Surrogate-model predictions

Q: What does estimated r2SCAN+rVV10 give for Mo(100) on a ZnSiAs$_2$(110) substrate (remark: this method failed a lab check: work of separation)?
A: The work of separation is 3.26 J/m².

Task: estimate the estimated r2SCAN+rVV10 result for ZnRh$_2$O$_4$(110) on a ZnGa$_2$O$_4$(110) substrate.
Answer: work of separation 4.56 J/m²

Task: estimate the estimated r2SCAN+rVV10 result for V$_2$GaC(0001) on a SrSn(001) substrate.
Answer: work of separation 2.1 J/m²

Q: What does estimated r2SCAN+rVV10 give for Hf$_2$Ge(101) on a ZnGeP$_2$(100) substrate (remark: this method failed a lab check: work of separation)?
A: The work of separation is 2.28 J/m².

Task: estimate the estimated r2SCAN+rVV10 result for Ru$_4$Si$_3$(001) on a CdP$_2$(100) substrate (remark: this method failed a lab check: work of separation).
Answer: work of separation 1.78 J/m²

Q: What does estimated r2SCAN+rVV10 give for ZnO$_2$H$_2$(001) on a Si$_2$CN$_4$(100) substrate?
A: The work of separation is 1.53 J/m².

Task: estimate the estimated r2SCAN+rVV10 result for Cr$_2$AlC(0001) on a LaOF(101) substrate (remark: this method failed a lab check: work of separation).
Answer: work of separation 1.08 J/m²

Q: What does estimated r2SCAN+rVV10 give for VB(010) on a SrSn(001) substrate?
A: The work of separation is 2.07 J/m².

Task: estimate the estimated r2SCAN+rVV10 result for LaTe(100) on an In(110) substrate.
Answer: work of separation 1.27 J/m²

Task: estimate the estimated r2SCAN+rVV10 result for Cu$_2$SnTe$_3$(121) on a CaMg$_2$Sb$_2$(10-11) substrate (remark: this method failed a lab check: work of separation).
Answer: work of separation 0.59 J/m²

Q: What does estimated r2SCAN+rVV10 give for Ag$_3$Sn(100) on a MgMoN$_2$(0001) substrate (remark: this method failed a lab check: work of separation)?
A: The work of separation is 1.81 J/m².

Q: What does estimated r2SCAN+rVV10 give for Ni(111) on a KGa$_3$(112) substrate (remark: this method failed a lab check: work of separation)?
A: The work of separation is 2.47 J/m².